Estimates from a network trained on simulations for materials that may not exist (not calculations):

CaIrPd (space group #74) by ML-r2SCAN -> R at λ = 650 nm 67 %
LiZnLuO₃ (space group #2) by ML-r2SCAN -> VB1–VB2 splitting 0.03 eV